Compound & Functional & Remark & Work of separation W_sep [J m⁻²] \\
\hline
orthorhombic Ba2ZnAs2(110)/orthorhombic CoGe2(201) stack & ML-r²SCAN+rVV10 & this method failed a lab check & 1.08 \\
t-ZrO2(100)/tetragonal CuBSe2(101) stack, fit 2 & ML-r²SCAN+rVV10 & this method failed a lab check & 1.01 \\
Fm-3m Ag(100) on Fd-3m Gd2Sn2O7(110) & ML-r²SCAN+rVV10 & this method failed a lab check & 0.74 \\
C2/m Ni3Sn4(001) on I4/mmm La2O2Te(103) & ML-r²SCAN+rVV10 & this method failed a lab check & 0.91 \\
cubic ZnGa2O4(111)/cubic Si(110) stack, fit 2 & ML-r²SCAN+rVV10 & this method failed a lab check & 2.44 \\
tetragonal MoSi2(001)/cubic MgSe(100) stack & ML-r²SCAN+rVV10 & this method failed a lab check & 0.74 \\
hexagonal AuSn(10-11)/CrB-type NiB(010) stack, fit 4 & ML-r²SCAN+rVV10 & this method failed a lab check & 1.98 \\
cubic CoAl(100)/face-centered cubic Al(111) stack & ML-r²SCAN+rVV10 & this method failed a lab check & 5.66 \\
B2 NdZn(100)/monoclinic HfSe3(001) stack & ML-r²SCAN+rVV10 & this method failed a lab check & 2.68 \\
Fm-3m CaSe(100) on Pnma La2TiO5(100) & ML-r²SCAN+rVV10 & this method failed a lab check & 0.97 \\
D019 Ti3Al(0001)/bcc Cr(100) stack & ML-r²SCAN+rVV10 & this method failed a lab check & 3.74 \\
cubic ScS(100)/rhombohedral LiCoO2(10-14) stack & ML-r²SCAN+rVV10 & this method failed a lab check & 1.88 \\
hexagonal YGa2(10-11)/orthorhombic Zr3AlN(001) stack & ML-r²SCAN+rVV10 & this method failed a lab check & 2.47 \\
Pnma BaCl2(100) on R-3c LaAlO3(11-20) & ML-r²SCAN+rVV10 & this method failed a lab check & 1.08 \\
Fm-3m La(111) on R-3 YI3(0001) & ML-r²SCAN+rVV10 & this method failed a lab check & 0.67 \\
cubic RhSi(100)/cubic GaAs(110) stack, fit 2 & ML-r²SCAN+rVV10 & this method failed a lab check & 1.13 \\
antifluorite Be2C(111)/cubic Si(111) stack & ML-r²SCAN+rVV10 & this method failed a lab check & 1.42 \\
cubic BaF2(111)/tetragonal Ti5Se4(110) stack & ML-r²SCAN+rVV10 & this method failed a lab check & 0.65 \\
rhombohedral KPrO2(10-14)/rhombohedral Sb2Te3(0001) stack & ML-r²SCAN+rVV10 & this method failed a lab check & 0.32 \\
cubic PbSe(110)/rhombohedral SrCN2(01-12) stack & ML-r²SCAN+rVV10 & this method failed a lab check & 0.52 \\
P4/mcc NbTe4(100) on Pnma SrNbO3(100) & ML-r²SCAN+rVV10 & this method failed a lab check & 1.30 \\
cubic La(111)/orthorhombic ScGe(010) stack & ML-r²SCAN+rVV10 & this method failed a lab check & 1.95 \\
P41212 TeO2(110) on Ia-3 In2O3(110) & ML-r²SCAN+rVV10 & this method failed a lab check & 1.32 \\
antifluorite Na2O(111)/cubic ZrO2(111) stack & ML-r²SCAN+rVV10 & this method failed a lab check & 0.38 \\
Fd-3m ZrW2(100) on P4/nmm AgLaOS(102) & ML-r²SCAN+rVV10 & this method failed a lab check & 2.77 \\
orthorhombic Sb2Se3(100)/cubic SrTiO3(100) stack, fit 3 & ML-r²SCAN+rVV10 & this method failed a lab check & 0.38 \\
hexagonal InN(0001)A/PuBr3-type DyCl3(010) stack & ML-r²SCAN+rVV10 & this method failed a lab check & 0.60 \\
P42/mnm TaO2(110) on F-43m BN(110) & ML-r²SCAN+rVV10 & this method failed a lab check & 1.19 \\
rhombohedral LiPb(01-12)/tetragonal NbPd3(001) stack & ML-r²SCAN+rVV10 & this method failed a lab check & 2.46 \\
Fm-3m CoSi2(111) on Fd-3m Ca2Nb2O7(110) & ML-r²SCAN+rVV10 & this method failed a lab check & 0.92 \\
hexagonal NiAs(10-10)/hexagonal HfB2(11-20) stack & ML-r²SCAN+rVV10 & this method failed a lab check & 2.78 \\
Im-3m Mo(110) on Cmcm Ta3N5(001) & ML-r²SCAN+rVV10 & this method failed a lab check & 3.10 \\